Task: estimate the ML-r2SCAN result for Gd3NbO7 in Amm2.
Answer: hole eff. mass 2.40 m₀

Q: What does ML-r2SCAN+rVV10 give for C4H2OSe4 in P2_1/c?
A: The hole eff. mass is 2.48 m₀.

Task: estimate the ML-r2SCAN+rVV10 result for Cd4CuBr7Cl12 in P2_1.
Answer: hole eff. mass 5.7 m₀

Task: estimate the ML-r2SCAN+rVV10 result for RbBaPaSe4 in I4mm.
Answer: hole eff. mass 0.85 m₀

Task: estimate the ML-r2SCAN+rVV10 result for Fr2Te2Mo2Se3 in C2/m.
Answer: hole eff. mass 1.71 m₀

Q: What does ML-r2SCAN+U give for La2CrSbO7 in Imma?
A: The hole eff. mass is 2.53 m₀.

Task: estimate the ML-r2SCAN+U result for Ti4V9Co3O24 in Pnma.
Answer: hole eff. mass 13.7 m₀

Q: What does ML-r2SCAN+U give for Mn2PO4(OH) in Pnma?
A: The hole eff. mass is 8.6 m₀.

Q: What does ML-r2SCAN+rVV10 give for Si16H18NF in Cm?
A: The hole eff. mass is 2.04 m₀.

Task: estimate the ML-r2SCAN+rVV10 result for BaAu2GeSe2S2 in C2.
Answer: hole eff. mass 0.48 m₀

Q: What does ML-r2SCAN+rVV10 give for (NH4)2InF5 in P-6c2?
A: The hole eff. mass is 8.9 m₀.

Task: estimate the ML-r2SCAN result for Sc4Nb4Ge3O23 in P-1.
Answer: hole eff. mass 5.8 m₀

Task: estimate the ML-r2SCAN+rVV10 result for GePTe in Pnna.
Answer: hole eff. mass 1.13 m₀

Task: estimate the ML-r2SCAN+rVV10 result for BiSb3S6 in P321.
Answer: hole eff. mass 1.08 m₀

Task: estimate the ML-r2SCAN+rVV10 result for Rb12Mg7Np4ZnS24 in C2/m.
Answer: hole eff. mass 10.9 m₀

Task: estimate the ML-r2SCAN result for Na6Nb5MoOF35 in P1.
Answer: hole eff. mass 48 m₀

Task: estimate the ML-r2SCAN+rVV10 result for Fr3AsSe4 in Pnma.
Answer: hole eff. mass 3.7 m₀

Task: estimate the ML-r2SCAN result for RbKHfO3 in C2/c.
Answer: hole eff. mass 3.3 m₀

Q: What does ML-r2SCAN+rVV10 give for Sr4Bi6O19 in I23?
A: The hole eff. mass is 8.0 m₀.

Task: estimate the ML-r2SCAN+U result for ZrSnGeO6 in Pca2_1.
Answer: hole eff. mass 3.3 m₀

Task: estimate the ML-r2SCAN result for ThSiS4 in I4_1/a.
Answer: hole eff. mass 1.36 m₀

Task: estimate the ML-r2SCAN+rVV10 result for Cs2LiIrBr6 in P-3m1.
Answer: hole eff. mass 3.5 m₀

Task: estimate the ML-r2SCAN+rVV10, averaged at 300 K result for Ca11ZnC24 in Pm.
Answer: average effective mass of holes 1.23 m₀

Q: What does ML-r2SCAN+rVV10 give for Pb9ThO11 in P4?
A: The hole eff. mass is 1.95 m₀.